Estimated by a model fitted to DFT

Task: estimate the ML-r²SCAN+rVV10 result for a Ni2In3(10-10) [P-3m1]/Cu3Ge(001) [Pmmn] junction.
Answer: work of separation 2.26 J/m²

Task: estimate the ML-r²SCAN+rVV10 result for a RuAl(110)/Zr-terminated SrZrO3(010) (orthorhombic perovskite structure) stack (remark: this method failed a lab check: a work of adhesion's change between two substrates).
Answer: work of separation 1.56 J/m²

Task: estimate the ML-r²SCAN+rVV10 result for Pm-3m Sr3SnO(100) on C2/c LuNbO4(010) (remark: this method failed a lab check: work of separation).
Answer: work of separation 1.49 J/m²

Task: estimate the ML-r²SCAN+rVV10 result for a TbZn(100) [Pm-3m]/Ta2C(01-11) [P-3m1] junction.
Answer: work of separation 3.16 J/m²

Task: estimate the ML-r²SCAN+rVV10 result for P63/mcm Zr5Al3C(10-10) on Pm-3m LaCd(100).
Answer: work of separation 2.34 J/m²

Task: estimate the ML-r²SCAN+rVV10 result for a Co(0001) [P6_3/mmc]/Fe(100) [Im-3m] junction.
Answer: work of separation 4.65 J/m²

Q: What does ML-r²SCAN+rVV10 give for a LiPd(0001) [P-6m2]/MnIr(110) [P4/mmm] junction?
A: The work of separation is 3.72 J/m².

Task: estimate the ML-r²SCAN+rVV10 result for Pm-3m CuAu3(110) on Fm-3m Ag(111).
Answer: work of separation 2.26 J/m²